Estimated by a model fitted to DFT

At the ML-estimated r2SCAN+rVV10 level, a film of ruthenium(0001) on In6WO12(0001) (remark: this method failed a lab check: work of separation) shows a work of separation of 1.65 J/m².
According to ML-estimated r2SCAN+rVV10, a film of LiPd(10-10) on TiRu(100) has a work of separation of 3.9 J/m².
At the ML-estimated r2SCAN+rVV10 level, a film of zirconium monosilicide (010) on copper(110) shows a work of separation of 2.77 J/m².
At the ML-estimated r2SCAN+rVV10 level, a film of ruthenium diboride (110) on titanium aluminide (110) shows a work of separation of 3.92 J/m².
At the ML-estimated r2SCAN+rVV10 level, a film of nickel germanide (101) on Ir3Si4(100) shows a work of separation of 2.97 J/m².
At the ML-estimated r2SCAN+rVV10 level, a film of titanium diantimonide (101) on lanthanum niobate (010) (remark: this method failed a lab check: work of separation) shows a work of separation of 0.74 J/m².
According to ML-estimated r2SCAN+rVV10, a film of ZnO2H2(001) on magnesium ditelluride (100) has a work of separation of 1.22 J/m².
According to ML-estimated r2SCAN+rVV10, a film of MgO2H2(0001) on strontium orthovanadate (0001) has a work of separation of 0.97 J/m².